Surrogate-model predictions

- monoclinic gallium oxide, Te–vacancy complex (TeO–VGa): ML-hybrid DFT (HSE06) (remark: shallow levels aren't counted) transition level ε(3+/+) measured down from the CBM 2.09 eV
- boron nitride (BN) in No. 216, Li–Sn complex (LiB–SnB): ML-estimated hybrid DFT (HSE06) (remark: shallow levels aren't counted) transition level ε(+/0) measured down from the CBM 4.93 eV
- hafnium oxide (HfO2) in No. 29, As–W complex (AsO–WHf): ML-predicted hybrid DFT (HSE06) (remark: shallow levels aren't counted) transition level ε(3+/+) measured down from the CBM 4.18 eV
- silicon-I, Nb–Se complex (NbSi–SeSi): ML-predicted hybrid DFT (HSE06) (remark: shallow levels aren't counted) transition level ε(2+/+) measured down from the CBM 0.98 eV